Estimates for ideal, clean interfaces

compound & theory & remark & interfacial work of separation [J/m2] \\
\hline
AgMg(110) bonded to β-gallia-type Al2O3(100) & ML-r²SCAN+rVV10 & this method failed a lab check: a work of adhesion's change between two substrates & 0.54 \\
film of Cu(111) on KNdS2(0001) & ML-r²SCAN+rVV10 & this method failed a lab check: work of separation & 0.41 \\
film of TeO2(101) on LaOCl(001) & ML-r²SCAN+rVV10 & - & 0.29 \\
Au(001) on MoO2(−101) (tugarinovite structure) & ML-r²SCAN+rVV10 & this method has passed no lab check, and failed one on pairs that react & 0.63 \\
film of MoC(10-10) on Li2Te(110) & ML-r²SCAN+rVV10 & this method failed a lab check: work of separation & 0.89 \\
Pna21 ZnCl2(110) on P63/mmc BaAgSb(10-12) & ML-r²SCAN+rVV10 & - & 0.88 \\
Pm-3m Sc3InN(110) on Pm-3n Nb3Ge(110) & ML-r²SCAN+rVV10 & - & 3.04 \\
Fd-3m PrPt2(100) on I4/mmm Pt2Si(112) & ML-r²SCAN+rVV10 & - & 3.38 \\